an ML model of a learned potential gives melt-quenched amorphous S-As-Se-Ge (20 at.% As, 15 at.% Se and 8 at.% Ge, balance S) a volumetric mass density of 2.92 g/cm3.
an ML model of a learned potential gives melt-quenched amorphous Te-Ge-Sb-Si (30 at.% Ge, 25 at.% Sb and 10 at.% Si, balance Te) a volumetric mass density of 5.27 g/cm3.
an ML model of a learned potential gives melt-quenched amorphous S-Ge-Si (20 at.% Ge and 6 at.% Si, balance S) a volumetric mass density of 2.11 g/cm3.
an ML model of a learned potential predicts that melt-quenched amorphous silicon tantalum titanium oxide (Si0.79Ta0.17Ti0.04O2.085) has a volumetric mass density of 3.03 g/cm3.